At the ML-HSE06 level, Br6Cs2LiSc (R-3m) shows a predicted E_gap of 4.3 eV.
According to ML-HSE06, Ag2C2Ca5 (C2/m) has a predicted E_gap of 0.0 eV.
At the ML-evGW0 level, ordered Ba0.5Sr0.5Te0.5Se0.5 (P-1) shows a predicted E_gap of 3.5 eV.
At the ML-HSE06 level, MgHg2CdS4 (I-42m) shows a predicted E_gap of 1.8 eV.
At the ML-HSE06 level, MgP2 (C2/m) shows a predicted E_gap of 0.7 eV.
At the ML-HSE06 level, Ag5Cl8Na3 (R-3m) shows a predicted E_gap of 3.1 eV.
At the ML-HSE06 level, F2Fe2Se (I4/mmm) shows a predicted E_gap of 2.2 eV.
At the ML-HSE06 level, Al22As40Mg9Si9 (P2) shows a predicted E_gap of 1.9 eV.